Approximate values from a learned model (not calculations).

Compound & Theory & Remark & n-SBH [eV] \\
\hline
film of AuCu3 on c-BN(110) & ML-r2SCAN with HSE06 band edges & this method failed a lab check & 2.59 \\
VAu2 on ZnS(001) & ML-r2SCAN with HSE06 band edges & this method failed a lab check & 1.37 \\
film of HfZn2 on O-terminated diamond(111) & ML-r2SCAN with HSE06 band edges & this method failed a lab check & 3.53 \\
film of Zr3Cu4Si2 on CdTe(001) & ML-r2SCAN with HSE06 band edges & this method failed a lab check & 0.44 \\
film of TiAl2 on In2AsP(001) & ML-r2SCAN with HSE06 band edges & this method failed a lab check & -0.12 \\
ErPt3 on AlN(10-10) & ML-r2SCAN with HSE06 band edges & this method failed a lab check; 4f levels left out & 3.00 \\
film of CoGa3 on ZnO(10-10) & ML-r2SCAN with HSE06 band edges & this method failed a lab check & -0.08 \\
film of IrSi on diamond(111) & ML-r2SCAN with HSE06 band edges & this method failed a lab check & 4.64 \\
Ni2In3 on c-BN(001) & ML-r2SCAN with HSE06 band edges & this method failed a lab check & 3.18 \\
film of Ni3Sb on AlN(000-1) & ML-r2SCAN with HSE06 band edges & this method failed a lab check & 3.32 \\
film of ZrIr2 on diamond(111) & ML-r2SCAN with HSE06 band edges & this method failed a lab check & 4.13 \\
film of Nb4N5 on Ge(111) & ML-r2SCAN with HSE06 band edges & this method failed a lab check & 0.67 \\
film of WB2 on Ga2AsSb(110) & ML-r2SCAN with HSE06 band edges & this method failed a lab check & -0.02 \\
TiRu on Ge(110) & ML-r2SCAN with HSE06 band edges & this method failed a lab check & 0.48 \\
film of TiPt3 on 6H-SiC(000-1) & ML-r2SCAN with HSE06 band edges & this method failed a lab check & 0.90 \\
film of Ru on 3C-SiC(001) & ML-r2SCAN with HSE06 band edges & this method failed a lab check & 0.66 \\